# Neural-network predictions for materials that may not exist

ML-r2SCAN meta-GGA gives non-crystalline Si20.6Al8.6Sr8.3O62.5 (remark: a learned potential made the glass) a formation energy per atom (ΔEf) of -3.09 eV/atom.
ML-r2SCAN meta-GGA predicts that the a-SiO2/a-HfO2 heterostructure with a ternary oxide interlayer of 75 cation% Ge and 25 cation% Na (remark: a learned potential made the glass; this method failed a lab check; the HfO2 is largely crystalline) has a threshold voltage shift of -0.555 V.
ML-HSE06 hybrid DFT gives Mo on the Sn site (Mo_{Sn}) in BaSnS3 [Pnma] (remark: further charges may be stable) a (0/-) acceptor level above the valence band of 1.34 eV.
ML-r2SCAN meta-GGA predicts that Fe3Ge [Pm-3n] (remark: without LO-TO splitting) has a highest Γ-point phonon frequency of 302 cm⁻¹.